# Machine-learning estimates for possibly hypothetical materials

We ran ML-r2SCAN on a BaS₂O₆(101̄1) slab (R3̄m) and found that its specific surface energy is 0.23 J/m2.

We ran ML-r2SCAN on a dilute Mn solute in In (I4/mmm) and found that its solution energy E_sol (elemental solute reference) is 0.41 eV.

When Pt₃Sn (Pmmn) is calculated with ML-r2SCAN, the direction-averaged coefficient of linear thermal expansion (CLTE) at room temperature is 11.8 10⁻⁶/K.

We ran ML-r2SCAN on Na₂SrLaF₈ (I4̄m2) (remark: without LO-TO splitting) and found that its maximum zone-center phonon frequency (no LO-TO splitting) is 408 cm⁻¹.

We ran ML-r2SCAN+rVV10 on the (100) surface of Na3CuTe2 (P-4m2) and found that its specific surface energy is 0.35 J/m2.

We ran ML-HSE06 on a H interstitial defect (Hᵢ) in BaMoO₄ (I4₁/a) (remark: further charges may be stable) and found that its (+/0) CTL above the VBM is 4.10 eV.

We ran ML-r2SCAN+D3 on amorphous Ge₀.₅₉Se₀.₁₂S₀.₂₉ (remark: a learned potential made the glass) and found that its formation energy is -0.08 eV atom⁻¹.

We ran ML-r2SCAN with HSE06 band edges on N on O's site in Mg3BeO4 (P-42m) (remark: further charges may be stable) and found that its (+/0) CTL above the VBM is 1.16 eV.

When the SrZrₓHf₁₋ₓO₃ (x = 0.5)/SrₓPb₁₋ₓSnO₃ (x = 0.5) interface (substrate: YScO₃(001)) is calculated with an ML model of a dielectric-dependent hybrid with spin–orbit coupling (remark: this method failed a lab check), the conduction band discontinuity ΔE_c (positive if higher in Sr₀.₅Pb₀.₅SnO₃) is -1.77 eV.

We ran ML-r2SCAN on Li5GeP3 (P21/c) and found that its static dielectric constant is 16.3.

When the In₀.₁₈₇₅Al₀.₆₈₇₅Ga₀.₁₂₅N/CdₓZn₁₋ₓO (x = 0.1875) interface (substrate: ZnO(101̄0)) is calculated with ML-HSE06 with spin–orbit coupling (remark: this method failed a lab check), the valence band discontinuity ΔE_v (positive if higher in In₀.₁₈₇₅Al₀.₆₈₇₅Ga₀.₁₂₅N) is -0.36 eV.

We ran an ML model of a dielectric-dependent hybrid with spin–orbit coupling on the KₓNa₁₋ₓNbO₃ (x = 0.5)/KNbₓSb₁₋ₓO₃ (x = 0.75) interface (substrate: SrHfO₃(001)) (remark: this method failed a lab check) and found that its conduction band discontinuity ΔE_c (positive if higher in KNb₀.₇₅Sb₀.₂₅O₃) is -0.02 eV.

When La₈IrZn₂ (C2/m) is calculated with ML-r2SCAN+rVV10, the formation enthalpy is -0.28 eV atom⁻¹.

We ran ML-r2SCAN+rVV10 on ordered Na₁.₅Li₀.₅Tl₃AgBr₆ (P2/m) and found that its effective mass of electrons is 0.48 m0.

When CaEu(OH)₂Br₂ (P3m1) is calculated with ML-r2SCAN, the formation enthalpy is -2.16 eV atom⁻¹.

When apatite-type Pb₅V₃O₁₂F is calculated with ML-r2SCAN, the estimated energy gap is 3.30 eV.